A fitted model's guesses (not simulated directly):

When V11Si8 (space group Pnma, no. 62) is calculated with ML-r2SCAN, the estimated Eg is 0.0 eV.
We ran ML-PBEsol on Zn2ScCuH6 (space group Fm-3m, no. 225) and found that its estimated Eg is 0.0 eV.
When Ga4GeAs2Te (space group P41212) is calculated with ML-r²SCAN+rVV10, the estimated Eg is 0.7 eV.
We ran ML-r²SCAN+U on Y2BiInO7 (space group P2_1/c, no. 14) and found that its estimated Eg is 1.8 eV.